Estimated by a model fitted to DFT

Compound; Symmetry; Case; Functional; Result
monoclinic HfO2; P21/c; Fe on Hf's site next to Mn on Hf's site; estimated HSE; association energy for Fe(Hf) (q = -2) + Mn(Hf) (q = -3) ⇌ (Fe(Hf)-Mn(Hf)) (q = -5) (positive means attraction) -1.18 eV
3C-SiC; F-43m, #216; defect pair of Mg substituting for C and Ag substituting for Si (Mg(C)–Ag(Si)); ML-estimated HSE; association energy for Ag(Si) (q = 0) + Mg(C) (q = +1) ⇌ (Ag(Si)-Mg(C)) (q = +1) (positive means attraction) 3.57 eV